These calculated values have been blurred a little, so none is exact

approximate HSE06 predicts that the C_N-Ga_i pair in wurtzite GaN has a binding energy (positive if they attract) (C_N(-1) + Ga_i(+3) → C_N–Ga_i(+2)) of 2.18 eV.
approximate HSE06 predicts that a Si interstitial beside an In atom occupying a Si site in silicon has a binding energy with the Fermi level at the valence band's top of 1.16 eV.